Properties predicted by machine learning (not simulated directly).

(20-1) Ir2InO6 surface (C2/m) by ML-r²SCAN+rVV10 => work function Φ 6.25 eV
Ba0.5Pb0.5TiO3/SrTiO3 heterojunction on KTa0.75Nb0.25O3(001) by an ML model of a dielectric-dependent hybrid + SOC (remark: this method failed a lab check) => conduction band offset of SrTiO3 with respect to Ba0.5Pb0.5TiO3 0.21 eV
Na2TiF6 (P42/mnm), (001) surface, from the bulk band edges by ML-HSE06 => E_vac − E_VBM 9.36 eV
Br-doped Pt at 750 K by ML-r²SCAN => ΔG_seg at grain boundaries -0.95 eV
1L α-In2Se3 (octahedral In down)/Au(110) interface by ML-r²SCAN+rVV10 with HSE06 band edges (remark: this method failed a lab check) => n-type Schottky barrier -0.49 eV
MgBe2N2 (I4/mcm) by ML-r²SCAN, quasi-harmonic to first order => mean linear thermal expansion coefficient at 300 K from r2SCAN 9.2 10⁻⁶/K
SrMgTi2O6 (Cmcm) by ML-r²SCAN => valence-band hole effective mass 2.10 m_0
Rb4ThMo4O16 (C2/c), Mg on Rb's site by ML-r²SCAN with HSE06 band edges (remark: further charges may be stable) => E(1+/0) - E_VBM 3.95 eV
Zr3N4 (trizirconium tetranitride) (R3m), (11-20) surface plane, from the bulk band edges by ML-HSE06 => E_vac − E_VBM 3.84 eV
CaTe(100) (Fm-3m)/Cu2GeSe3(010) (Cc) interface, lattice match 2 by ML-r²SCAN+rVV10 with HSE06 band edges => valence band offset of CaTe with respect to Cu2GeSe3 -0.21 eV
amorphous Zr56Nb27Hf17 oxide by ML-r²SCAN (remark: a learned potential made the glass) => static relative permittivity 23.0
monolayer GeS on Pb(110) by ML-r²SCAN+rVV10 => ideal work of separation (unrelaxed) 0.48 J/m2
(110) YScGaAl surface (F-43m) by ML-r²SCAN => work function Φ 3.60 eV
Ca4Zn2Sb2Te3 (P-3m1) by ML-r²SCAN+rVV10 => isotope-pure κph at T = 300 K, averaged over directions (BTE, r2SCAN) 3.09 W/m·K
Co4Sb9As3 (R3) by ML-r²SCAN+rVV10 => electron effective mass m* 0.95 m_0
melt-quenched amorphous Ti14.3Zr13Nb5.2O67.5 by ML-r²SCAN+rVV10 (remark: a learned potential made the glass) => formation energy -3.37 eV atom⁻¹